Estimated by a model fitted to DFT

When I4/mmm SnF4(001) on Fm-3m NaBr(110) is calculated with ML-r2SCAN+rVV10, the work of separation is 0.31 J/m².
We ran ML-r2SCAN+rVV10 on TiSi₂(010) [Fddd] covered by Al(111) and found that its work of separation is 2.49 J/m².
When BiSe₂(101̄) covered by Rh(111) is calculated with ML-r2SCAN+rVV10 (remark: this method failed a lab check: work of separation), the work of separation is 2.46 J/m².
We ran ML-r2SCAN+rVV10 on ZrB₁₂(100) covered by Ta₂C(0001) and found that its work of separation is 4.93 J/m².
We ran ML-r2SCAN+rVV10 on P4/mbm RbAlF4(100) on Pnma TcP3(100) and found that its work of separation is 0.46 J/m².
When KNiF₃(100) covered by Ba₃SnO(100) is calculated with ML-r2SCAN+rVV10 (remark: this method failed a lab check: work of separation), the work of separation is 1.69 J/m².
When In(101) covered by TaB(001) is calculated with ML-r2SCAN+rVV10, the work of separation is 2.56 J/m².
We ran ML-r2SCAN+rVV10 on Ba₂ZnAs₂(110) covered by HfN(100) (remark: this method failed a lab check: work of separation) and found that its work of separation is 0.66 J/m².
We ran ML-r2SCAN+rVV10 on NbSb₂(201̄) covered by PrHg(110) and found that its work of separation is 1.86 J/m².
When KCl(100) covered by Y₄C₅(010) is calculated with ML-r2SCAN+rVV10 (remark: this method failed a lab check: work of separation), the work of separation is 0.53 J/m².
When BaZnF₄(110) covered by Cd(0001) is calculated with ML-r2SCAN+rVV10 (remark: this method failed a lab check: work of separation), the work of separation is 0.36 J/m².
We ran ML-r2SCAN+rVV10 on P63/mmc Ta3AlC2(0001) on C2/m GaTe(20-1) (remark: this method failed a lab check: work of separation) and found that its work of separation is 1.35 J/m².
When OsAl₂(001) covered by Ti₂Se(110) is calculated with ML-r2SCAN+rVV10 (remark: this method failed a lab check: work of separation), the work of separation is 2.88 J/m².
We ran ML-r2SCAN+rVV10 on P4/mbm V3B2(100) on Imm2 Cu2SnTe3(010) and found that its work of separation is 2.41 J/m².
When Ba₂CaWO₆(110) covered by Ti₈C₅(011̄2) is calculated with ML-r2SCAN+rVV10 (remark: this method failed a lab check: work of separation), the work of separation is 2.76 J/m².
We ran ML-r2SCAN+rVV10 on I4/mmm WSi2(101) on P63mc GaN(10-10) (remark: this method failed a lab check: work of separation) and found that its work of separation is 2.26 J/m².
We ran ML-r2SCAN+rVV10 on Co₂B(101) covered by TaN(101̄1) [P6̄m2] and found that its work of separation is 4.44 J/m².
When BaNb₇O₉(001) covered by RuB₂(110) is calculated with ML-r2SCAN+rVV10, the work of separation is 1.36 J/m².
We ran ML-r2SCAN+rVV10 on Bi₁₂SiO₂₀(110) covered by Re(101̄1) (remark: this method failed a lab check: work of separation) and found that its work of separation is 2.06 J/m².
When Gd₃BiO₃(100) covered by Ta₂B(101) is calculated with ML-r2SCAN+rVV10 (remark: this method failed a lab check: work of separation), the work of separation is 2.91 J/m².
We ran ML-r2SCAN+rVV10 on Li(110) covered by Ho(0001) and found that its work of separation is 1.53 J/m².
We ran ML-r2SCAN+rVV10 on YPt₂(111) covered by Bi(0001) and found that its work of separation is 1.82 J/m².
When Cs₂GeF₆(111) covered by HfIr₃(111) is calculated with ML-r2SCAN+rVV10 (remark: this method failed a lab check: work of separation), the work of separation is 0.53 J/m².
We ran ML-r2SCAN+rVV10 on Fm-3m Al(111) on P4/mmm NbIr(100) and found that its work of separation is 4.66 J/m².